# ML estimates for real and hypothetical materials (not calculations)

ML-HSE06 with spin–orbit coupling gives the interface of InP₀.₆₂₅As₀.₃₇₅ with AlSb₀.₅As₀.₅, strained to GaSb (001) (remark: this method failed a lab check) a conduction-band offset (AlAs₀.₅Sb₀.₅ minus InAs₀.₃₇₅P₀.₆₂₅) of 0.78 eV.
ML-r²SCAN gives a neutral Ca vacancy defect (Vac(Ca)) in Ca₂IrCu (P4/mmm) (μ_Ca at the Ca-rich limit) an E_form of 2.17 eV.
ML-r²SCAN+rVV10 gives melt-quenched amorphous silicon-tellurium-selenium (6 at.% Si, 63 at.% Te and 31 at.% Se) (remark: a learned potential made the glass) a formation energy of 0.04 eV atom⁻¹.
ML-r²SCAN+rVV10 with HSE06 band edges gives Pt(001) on a KBr(110) substrate a barrier height Φ_Bn of 2.65 eV.
ML-r²SCAN predicts that a crystalline RuAuN₂ gate electrode on amorphous SiO₂ (remark: a learned potential made the glass) has an unrelaxed W_sep of 0.58 J/m^2.
ML-r²SCAN gives a Hf₃AlMo(0 1 1) slab (Cmcm) a WF of 3.81 eV.
ML-r²SCAN+rVV10 predicts that Cs3NaSc4Hg2S10 (Pbcn) has a bulk modulus B_0 of 42.4 GPa.
ML-r²SCAN with HSE06 band edges predicts that a Mg-on-Fe substitution (Mg(Fe)) in CsFeO₂ (P2₁3) (remark: further charges may be stable) has a (-1/0) acceptor level above the valence band of 1.48 eV.